{"compound": "Ca2PdTiO6", "space_group": "R3", "method": "ML-r²SCAN+U and HSE06", "static εr": 26.7}
{"compound": "LiAcOBr2", "space_group": "P4/nmm, #129", "method": "ML-r²SCAN", "static εr": 12.0}
{"compound": "Mg3Cd3Ge2O10", "space_group": "P-31m, #162", "method": "ML-r²SCAN", "static εr": 11.5}
{"compound": "Cs2C2O4", "space_group": "Cmc2_1, #36", "method": "ML-r²SCAN", "static εr": 5.78}